# Estimates from a network trained on simulations for real and hypothetical materials

## Ca2MgRh4Ge3 [P-4m2]
ML-r2SCAN meta-GGA results
optical reflectivity R at 650 nm: 58 %

## B3 Ga1 In2 Pd18 Sr6 [P3̄m1, trigonal]
ML-r2SCAN meta-GGA results
atomisation energy per atom: 4.3 eV per atom